crystal & space group & functional & remark & result \\
\hline
AlP/In0.4375Al0.5625As0.25P0.75 on Al0.25Ga0.75P(001) & - & ML-HSE06 + SOC & this method failed a lab check & band offset VBM(AlP) − VBM(In0.4375Al0.5625As0.25P0.75) -0.64 eV \\
Pd3TiMg2 & P31 & ML-DFT (r2SCAN) & - & formation energy from the elements -0.63 eV atom⁻¹ \\